Estimates, from a fitted model

Au7Ni6    ML-estimated elastic constant C11    191 GPa
In what follows, the ML-estimated elastic constant C13 of Ir0.8Ti0.2O2 is taken as 192 GPa.
The ML-estimated band gap of MgNaP equals 1.9 electron volts.
entry: Al3Ca5F9Ge3Rb2 | ML-estimated C13 | 40.6 gigapascals
Slide 4: GaO8PSe2 at a glance
ML-estimated band gap: 5.09 electron-volts
This thesis concerns Ge0.55Co0.45O2, which has an ML-estimated forbidden gap of 3.0 eV.
Thanks — so Mo0.41W0.59S2 has an ML-estimated band gap of 2.4 electron-volts, right?
We take the ML-estimated high-frequency dielectric constant of Al0.87In0.13N to be 4.4.